# Neural-network predictions for materials that may not exist (not first-principles results)

Calculations on a film of Pt₂Ge₃(100) on LaAsTe(001) with ML-r2SCAN+rVV10 with HSE06 band edges (remark: this method failed a lab check) yield an n-type SBH of 0.1 eV.

Calculations on a film of Na(110) on SnS(100) with ML-r2SCAN+rVV10 with HSE06 band edges (remark: this method failed a lab check) yield an n-type SBH of 0.0 eV.